# Output of a DFT surrogate for real and hypothetical materials (not simulated directly)

When the GaAs/In0.1875Ga0.8125As0.25P0.75 heterojunction, (001) orientation, at the in-plane lattice constant of Si0.21875Ge0.78125 is calculated with ML-HSE06 with spin–orbit coupling (remark: this method failed a lab check), the conduction band offset Ec(In0.1875Ga0.8125As0.25P0.75) − Ec(GaAs) is 0.21 eV.

When the (012) surface of Cu2HfS3 in P21/m is calculated with ML-DFT (r2SCAN), the surface energy is 0.29 J m⁻².

We ran ML-r2SCAN+rVV10 on glassy Hf0.19In0.18Sb0.63 (remark: a learned potential made the glass) and found that its density (d) is 7.85 g/cm^3.

When GaRhCo in Cmcm is calculated with ML-DFT (r2SCAN), the elastic shear modulus is 79 GPa.

When AlBa2SbTe5 in Pnma is calculated with ML-r2SCAN+rVV10 (remark: without LO-TO splitting), the highest-frequency Γ mode without LO–TO splitting is 342 1/cm.

When the (110) surface of Ca3Al2Ge3O12 in Ia-3d is calculated with ML-DFT (r2SCAN), the IP is 6.02 eV.

We ran ML-DFT (r2SCAN) on amorphous Si54Ta33Rh13 oxynitride with 36% N (remark: a learned potential made the glass) and found that its static dielectric constant is 11.1.

When the Ga2NiY5 (2 0 1) surface in Pbam is calculated with ML-DFT (PBEsol), the work function Φ is 3.38 eV.

We ran ML-r2SCANh on Sr6Sb2RhO12 in R-3 and found that its estimated band gap Eg is 1.78 eV.

We ran ML-r2SCAN+rVV10 on LaBaSe2 in Pmc21 and found that its ΔEf is -2.24 eV/atom.

We ran ML-DFT (r2SCAN) on Ga2S3 in Cc and found that its εs is 9.0.

We ran ML-r2SCAN+rVV10 with HSE06 band edges on a Sn(100) coating on Cu2O(111) and found that its Schottky barrier to the conduction band is 0.93 eV.

When CaNH in P-1 is calculated with ML-DFT (r2SCAN), the effective mass of electrons is 0.61 m_e.

We ran ML-DFT (r2SCAN) on Tl2BaTe2 in R-3m (at 300 K) and found that its lattice thermal conductivity without isotope scattering is 0.86 W/m-K.

When amorphous Si70Ni19La11 oxynitride with 75% N is calculated with ML-r2SCAN+rVV10 (remark: a learned potential made the glass), the density (d) is 3.83 g/cm^3.

When the ZrO2–Zr3Ti interface is calculated with ML-DFT (r2SCAN) (remark: a learned potential made the glass; this method failed a lab check), the Φm,eff is 3.72 eV.

When MnCdMgTe3 in P3m1 is calculated with ML-r2SCAN+rVV10, the estimated band gap Eg is 1.94 eV.

We ran ML-DFT (r2SCAN) on a neutral vacancy on the Cr sublattice in Sn3CrLa in Pm-3n (Cr-rich) and found that its E_form is 0.31 eV.

We ran ML-DFT (r2SCAN) on glassy Ni0.36B0.64 (remark: a learned potential made the glass) and found that its energy of formation ΔEf is 0.02 eV/atom.

When the KNbO3/Ba0.5Sr0.5Sn0.25Ti0.75O3 heterojunction, (001) orientation, at the in-plane lattice constant of YScO3 is calculated with an ML model of a dielectric-dependent hybrid with spin–orbit coupling (remark: this method failed a lab check), the valence band offset Ev(KNbO3) − Ev(Ba0.5Sr0.5Sn0.25Ti0.75O3) is 0.02 eV.

We ran ML-DFT (r2SCAN) on SnSc3S6 in R-3 and found that its elastic shear modulus is 32.2 GPa.

We ran ML-r2SCAN+rVV10 on the Al2Sc4Ba3Te12 (0 2 3) surface in Cccm and found that its surface energy is 0.55 J m⁻².

We ran ML-hybrid DFT (HSE06) on a Pm-for-Zn substitution in V2ZnO6 in C2/m (remark: further charges may be stable; 4f levels left out) and found that its trap level Et − Ev (1+/0) is 2.67 eV.

When the Pt4NiCo4 (3 1 -1) surface in C2/m is calculated with an ML model of the study of adsorption in HSE06 (starting from r2SCAN's structures), the OH adsorption energy (HSE06) is -0.06 eV.

When amorphous Al55Si24Ga21 oxide is calculated with ML-r2SCAN+rVV10 (remark: a learned potential made the glass), the Young modulus is 117 GPa.

When CuGa2S4 in Fd-3m is calculated with ML-DFT (r2SCAN), the bulk modulus K is 93 GPa.

When the CuTeIrPd (1 0 0) surface in Cmcm is calculated with ML-DFT (r2SCAN), the work function Φ is 4.56 eV.

When Al2ZnAuLa in P6/mmm is calculated with ML-DFT (r2SCAN), the plasma frequency is 4.73 eV.

When the (201) surface of InTe2Se in P21/m is calculated with ML-r2SCAN+rVV10, the surface energy is 0.28 J m⁻².

We ran ML-DFT (r2SCAN) on the MnFe2Ge (1 1 2) surface in Cmcm and found that its surface energy is 1.59 J m⁻².

We ran ML-r2SCAN+rVV10 on In2Hg3Te6 in Cmce and found that its ΔEf is -0.27 eV/atom.

We ran ML-r2SCAN, quasi-harmonic to first order on La6Hf4Al3Te9 in R-3m and found that its αV/3 at 300 K (r2SCAN) is 10.0 ppm/°C.